Estimated by a model fitted to DFT

anatase (TiO2), B-Ge pair (B_Ti–Ge_Ti) by ML-estimated HSE06 => binding energy E_b for Fermi level at the conduction band minimum (positive = bound) 0.17 eV
bixbyite In2O3, Be-Ga pair (Be_In–Ga_In) by estimated HSE06 => binding energy E_b for Fermi level in the middle of the gap (positive = bound) -0.01 eV